Approximate values from a learned model for known or invented materials.

1. Ga2LaPSSb in P1, No. 1: ML-r2SCAN e⁻ polaron binding energy 18 meV
2. GeMoNd2O8 in I-4, No. 82: ML-r²SCAN shifted to the HSE06 gap ordinary refractive index at 589 nm 2.14
3. Xe(111) grown on Ca3SnO(110), coincidence cell 2: ML-r²SCAN+rVV10 shortest interfacial contact distance 3.34 Å
4. C6H6ClNO2S in Cc, No. 9: ML-r²SCAN+rVV10 shifted to the HSE06 gap estimated absorption edge offset above Eg 0.052 eV